{"formula": "La2AuGe2", "sg": "P42mc, tetragonal", "xc": "ML-GGA-PBEsol", "ΔHf [eV per atom]": -0.84}
{"formula": "PdTi8As4Te8", "sg": "P3m1, trigonal", "xc": "ML-r²SCAN", "ΔHf [eV per atom]": -0.85}